Source of all values: a machine-learned model estimating the named method's output, not calculations or measurements. Some random noise has been added.

ML-DFT (r2SCAN) puts the work of separation (relaxed, with the impurity staying on whichever surface gives the lower energy) for the tungsten(110)/WC-ended ditungsten carbide (110) boundary decorated with Al at 0.64 monolayer coverage (remark: not checked against measurements) at 3.0 J m-2.
In the case of hafnium(0001)/lithium chloride (001) with N impurities at 4.7e14 cm⁻² between film and substrate (remark: not checked against measurements), the work of separation from ML-DFT (r2SCAN) is about 0.6 J m-2.
Note on Sb on O's site next to interstitial W in rhombohedral LaAlO3 (R-3c): binding energy (positive if they attract) (between neutral defects) with ML-hybrid DFT (HSE06) is about 4.4 eV.
For a Pd–Hf defect pair (Pd_Zr–Hf_Zr) in monoclinic zirconium(IV) oxide (P21/c), the binding energy of the complex for neutral defects (positive = bound) expected from ML-hybrid DFT (HSE06) is 0.6 eV.
ML-hybrid DFT (HSE06) | a Ga–W defect pair (Ga_{In}–Wᵢ) in zinc-blende indium phosphide (F-43m, cubic) | Eb (positive means attraction) for neutral defects | 0.3 eV
Applied to the Mn_Al-Cuᵢ complex in aluminium arsenide (AlAs), ML-hybrid DFT (HSE06) gives the E_bind (isolated defects minus complex) for neutral pair from neutral constituents as about 0.7 eV.
The ML-hybrid DFT (HSE06) value of the Eb for neutral defects (energy cost of separating the pair) for interstitial Zr neighboring the O self-interstitial in alpha-quartz SiO2 is 6.6 eV.
What does ML-hybrid DFT (HSE06) give for the incremental interstitial binding energy of one C atom in an interstitial position attached to a vacancy with two C on neighbouring lattice sites in diamond cubic silicon (remark: all defects neutral)? 2.9 eV.
